# Neural-network predictions for possibly hypothetical materials (not simulated directly)

When a (010)-oriented surface of RaLi$_{3}$Ho$_{3}$TiO$_{9}$ (Pc) is calculated with ML-r2SCAN meta-GGA (remark: 4f levels left out), the ionization potential (IP) is 4.95 eV. We ran ML-r2SCAN+rVV10 on a (10-3)-oriented surface of lead lanthanum sulfide (Pb$_{4}$La$_{2}$S$_{7}$) (P-1) and found that its ionization potential (IP) is 4.98 eV. When a (210)-oriented surface of scandium aluminum gallium oxide (ScAl$_{2}$Ga$_{6}$O$_{12}$) (P2/m) is calculated with ML-r2SCAN meta-GGA, the ionization potential (IP) is 5.64 eV. We ran ML-r2SCAN meta-GGA on the (100) surface of SrLaInO4 (Pca21) and found that its ionization potential (IP) is 4.53 eV.